Estimated by a model fitted to DFT

4H-silicon carbide, silicon–vacancy complex (Si_C–Vac_Si)
functional: surrogate HSE06 hybrid DFT
remark: shallow levels aren't counted
(+2/+1) thermodynamic transition level above the valence band edge: 0.34 eV

alpha-alumina, beryllium–tantalum complex (Be_Al–Ta_Al)
functional: ML-HSE06 hybrid DFT
remark: shallow levels aren't counted
(-2/-3) thermodynamic transition level above the valence band edge: 7.83 eV

wurtzite ZnO [P63mc], As on O's site next to C on Zn's site
functional: ML-predicted HSE06 hybrid DFT
remark: shallow levels aren't counted
(+2/+1) thermodynamic transition level above the valence band edge: 0.51 eV

monoclinic hafnium oxide, silicon–fluorine complex (Si_O–F_i)
functional: ML-predicted HSE06 hybrid DFT
remark: shallow levels aren't counted
(0/-1) thermodynamic transition level above the valence band edge: 3.27 eV